According to ML-HSE, LiCu2YTi4O12 (space group P2/c) has an estimated band-gap energy of 3.59 eV.

At the ML-HSE level, ZnLa₂BaTeS₄ (space group I4/mcm, No. 140) shows an estimated band-gap energy of 1.67 eV.

According to ML-HSE, AgMg₅Y (space group Cmcm, No. 63) has an estimated band-gap energy of 0.00 eV.

According to ML-HSEsol, SnZnCaO₄ (space group Imma, No. 74) has an estimated band-gap energy of 3.52 eV.

According to ML-G0W0 with spin-orbit coupling, Be₄CdSe₅ (space group P2₁, No. 4) has an estimated band-gap energy of 4.18 eV.

At the ML-HSE level, RbBeSb (space group P63/mmc) shows an estimated band-gap energy of 1.55 eV.

According to ML-HSE, Mg38OSe31S6 (space group P-6) has an estimated band-gap energy of 3.25 eV.

At the ML-HSE level, MnGaRb₂N₄ (space group I-4, No. 82) shows an estimated band-gap energy of 1.18 eV.

According to ML-HSE, GaNd₄SbSe₆S₃ (space group Aea2, No. 41) (remark: 4f levels left out) has an estimated band-gap energy of 2.58 eV.

At the ML-DD-r2SCANH with spin-orbit coupling level, Na₃NMoS₃ (space group R3c, No. 161) shows an estimated band-gap energy of 3.72 eV.

According to ML-HSE, Cs₃GeSe₃ (space group C2/m, No. 12) has an estimated band-gap energy of 2.67 eV.

According to ML-HSE, Ga₁₄Zn₉GeS₃₂ (space group C2/m, No. 12) has an estimated band-gap energy of 1.83 eV.